## Au(111)/Mg2SiO4(100)
ML-r2SCAN+rVV10 with HSE06 band edges results
barrier height ΦBn: 4.4 eV

## trigonal Zr2HfK6F18 in P-3m1, No. 164
ML-HSE06, on the structure from r2SCAN0 results
electronic contribution to the relative permittivity at the HSE06 level: 2.1